Estimates, from a fitted model

Columns: ML-estimated E_g [electron volts]; ML-estimated melting point [K]; ML-estimated linear thermal expansion coefficient [ppm/°C]; ML-estimated shear modulus [GPa]; ML-estimated volume per atom [Å³/atom]
Zn₅(Bi₇O₁₃)₂: 2.53 1200 11.2 31 15.53
Ti₀.₀₆Pt₀.₉₄S: 1.00 1400 6.6 36 18.19
Cs7Li3Te5: 2.98 950 33.9 7.0 42.1
Sr₂V₂ZnO₈: 3.31 1600 11.3 35 14.13
CrSnSbS4: 1.05 1100 13.3 25 21.6
In₂Ag₂SnSe₆: 1.30 990 10.3 15 26.6
RbSiVO5: 2.51 1200 12.4 38 14.53
PdCuS₂: 0.90 1100 7.5 26 17.64
TbCo₁.₇Ni₀.₃O₅: 1.11 1700 9.1 71 10.84
Cu₂Sn₀.₅₇Si₀.₄₃S₃: 1.43 1100 9.7 30 19.06
Sn₀.₁₂TePb₀.₈₈: 0.19 1100 20.8 24 33.0
NaHgSbSe3: 1.69 750 20.7 12 27.0
FeCl0.02I2.98O9: 2.13 780 17.7 24 14.55
YbSb2O4: 2.37 1400 9.7 25 16.84
ZnCu2Si0.35Ge0.65Se4: 1.52 1200 9.9 29 21.6
CsEuBr₂.₂Cl₀.₈: 2.83 980 27.9 9 38.7
Sc₀.₅Lu₀.₅N: 1.35 3100 8.4 160 12.29
ZnN₂O₆: 4.50 560 26.1 11 12.00
LiCl0.9F0.1 (space group P63mc): 8.69 820 37.1 17 17.18
S₀.₀₆Te₀.₉₄: 0.44 650 27.1 15 33.2
SnPb₂F₁₂: 4.24 660 19.7 22 13.93
CsPb₂Cl₄.₀₈Br₀.₉₂: 4.26 750 34.7 8 30.7
Mn₅Na₂Sb₄: 0.80 1100 21.3 17 24.5
EuZn₁.₈₈Cd₀.₁₂P₂: 1.29 1600 11.4 43 20.5
HoFeS₃: 0.79 1500 12.8 38 19.15
Hf₀.₄₇Ge₀.₅₃N: 1.83 1900 6.7 90 12.91
S13Ag: 2.15 430 27.2 6.7 24.8
Ga₁.₉Sb₀.₁Te₀.₃: 0.85 680 14.3 27 23.1
Rb2Sn2(BrCl)3: 2.72 560 29.3 7.9 34.3
AsSbS3: 1.94 690 21.8 14 23.6
Pd₀.₂Mn₀.₈O: 2.02 1800 10.6 52 11.34
Ba₀.₇₅Ca₀.₂₅Nb₂V₂O₁₁: 2.12 1500 6.3 38 14.62